Within ML-r²SCAN+rVV10, P4/mmm FePd(101) on P-3m1 Pr2O2Se(0001) (remark: this method failed a lab check) is found to have a work of separation of 1.48 J/m².
Within ML-r²SCAN+rVV10, ThGe(100) on a CuInS₂(101) substrate (remark: this method failed a lab check) is found to have a work of separation of 1.29 J/m².
Within ML-r²SCAN+rVV10, Sn(110) on a Dy₂O₂Te(103) substrate (remark: this method failed a lab check) is found to have a work of separation of 0.71 J/m².
SrPd₂(111) on a CaCd₂Sb₂(0001) substrate was studied in ML-r²SCAN+rVV10 (remark: this method failed a lab check), where its work of separation equals 1.63 J/m².
P63/mmc Ru(0001) on P4/mmm BaNb4O6(001) was studied in ML-r²SCAN+rVV10 (remark: this method failed a lab check), where its work of separation equals 2.09 J/m².
Within ML-r²SCAN+rVV10, tetragonal YSi₂(001) on a Sc₂C(0001) substrate, coincidence cell 2 (remark: this method failed a lab check) is found to have a work of separation of 2.98 J/m².
P4/mbm KAlF4(001) on F-43m GaN(110) was studied in ML-r²SCAN+rVV10 (remark: this method failed a lab check), where its work of separation equals 0.27 J/m².
Nb₄AlC₃(0001) on a SrF₂(111) substrate was studied in ML-r²SCAN+rVV10 (remark: this method failed a lab check), where its work of separation equals 0.74 J/m².
GdTaO₄(001) on a monoclinic ZrO₂(111) substrate was studied in ML-r²SCAN+rVV10 (remark: this method failed a lab check), where its work of separation equals 2.06 J/m².
ZrW₂(111) on a CaZn₂P₂(0001) substrate was studied in ML-r²SCAN+rVV10 (remark: this method failed a lab check), where its work of separation equals 3.23 J/m².
Within ML-r²SCAN+rVV10, P-4m2 AlInAs2(112) [zincblende (110)] on P-4m2 CdZnTe2(100) [zincblende (110)] (remark: this method failed a lab check) is found to have a work of separation of 0.70 J/m².
ilmenite-type CaSnO₃(011̄2) on a BeAl₂O₄(010) substrate was studied in ML-r²SCAN+rVV10 (remark: this method failed a lab check), where its work of separation equals 1.91 J/m².
Within ML-r²SCAN+rVV10, hexagonal CuAlO₂(101̄0) on a RuP₂(101) substrate (remark: this method failed a lab check) is found to have a work of separation of 1.07 J/m².
P3121 IrGe4(0001) on Immm Sr2PdO3(001) was studied in ML-r²SCAN+rVV10 (remark: this method failed a lab check), where its work of separation equals 1.26 J/m².
Within ML-r²SCAN+rVV10, hexagonal La(0001) on a WC(101̄0) substrate (remark: this method failed a lab check) is found to have a work of separation of 3.74 J/m².
R-3 CaSnO3(01-12) on P-3m1 CaMg2As2(0001) was studied in ML-r²SCAN+rVV10 (remark: this method failed a lab check), where its work of separation equals 1.42 J/m².
InSe(0001) [P6̄m2] on a cubic LaAlO₃(100) substrate, coincidence cell 2 was studied in ML-r²SCAN+rVV10 (remark: this method failed a lab check), where its work of separation equals 0.39 J/m².
InSe(0001) [P6₃/mmc] on a LaRhO₃(001) substrate was studied in ML-r²SCAN+rVV10 (remark: this method failed a lab check), where its work of separation equals 0.47 J/m².
Pna21 ZnCl2(010) on I-42d AgAlSe2(101) was studied in ML-r²SCAN+rVV10 (remark: this method failed a lab check), where its work of separation equals 0.70 J/m².
LiCl(100) on a Rb₂PtS₂(013) substrate was studied in ML-r²SCAN+rVV10 (remark: this method failed a lab check), where its work of separation equals 0.37 J/m².
WSe₂(0001) on a TaBO₄(100) substrate was studied in ML-r²SCAN+rVV10 (remark: this method failed a lab check), where its work of separation equals 0.32 J/m².
Within ML-r²SCAN+rVV10, Al(100) on a GaAs(110) substrate (remark: this method failed a lab check) is found to have a work of separation of 0.98 J/m².
WC(101̄1) on a CdCN₂(112̄0) substrate was studied in ML-r²SCAN+rVV10 (remark: this method failed a lab check), where its work of separation equals 2.28 J/m².
Within ML-r²SCAN+rVV10, AuSn₄(001) on a ZnPdF₆(0001) substrate, coincidence cell 2 (remark: this method failed a lab check) is found to have a work of separation of 3.03 J/m².
CoS₂(100) on a Zn₂SnO₄(010) [spinel (110)] substrate was studied in ML-r²SCAN+rVV10 (remark: this method failed a lab check), where its work of separation equals 1.28 J/m².
Within ML-r²SCAN+rVV10, CdCN₂(011̄2) on a 4H SiC(112̄0) substrate (remark: this method failed a lab check) is found to have a work of separation of 1.63 J/m².
R-3m NaTmS2(10-14) on Cm ScAl3N4(010) [wurtzite (11-20)] was studied in ML-r²SCAN+rVV10 (remark: this method failed a lab check), where its work of separation equals 1.18 J/m².
Within ML-r²SCAN+rVV10, Fm-3m RbCl(100) on Pmn21 Cu2CdGeS4(110) (remark: this method failed a lab check) is found to have a work of separation of 0.25 J/m².
Within ML-r²SCAN+rVV10, NiWO₄(120) on a SrMoO₄(001) substrate (remark: this method failed a lab check) is found to have a work of separation of 0.88 J/m².
Within ML-r²SCAN+rVV10, P63/mcm Nb5N6(0001) on Fd-3m LaMg2(111) (remark: this method failed a lab check) is found to have a work of separation of 2.63 J/m².
KTaO₃(110) on a ZrGeO₄(001) substrate was studied in ML-r²SCAN+rVV10 (remark: this method failed a lab check), where its work of separation equals 1.41 J/m².
Within ML-r²SCAN+rVV10, Ca₄P₂O(110) on a NaBiO₃(0001) substrate (remark: this method failed a lab check) is found to have a work of separation of 1.89 J/m².